ML-HSE06 predicts that Ti replacing Te in bismuth(III) telluride (No. 12) (remark: further charges may be stable) has a (1+/0) defect level above the top of the valence band of 0.43 eV.
ML-HSE06 gives As on S's site in AsSF (P21/m) (remark: further charges may be stable) a (1+/0) defect level above the top of the valence band of 0.62 eV.